Calculated results with some random noise added

{"compound": "theta-Al2O3", "space_group": "C2/m", "system": "vacancy of O next to interstitial H", "method": "approximate HSE06", "remark": "the atom fills the vacancy", "binding energy Eb (isolated defects minus complex) for EF = Ev + Eg/2 [eV]": 1.95}
{"compound": "4H-SiC", "system": "As_Si–Mg_Si pair", "method": "approximate HSE06", "binding energy Eb (isolated defects minus complex) for neutral pair from neutral constituents [eV]": 3.04}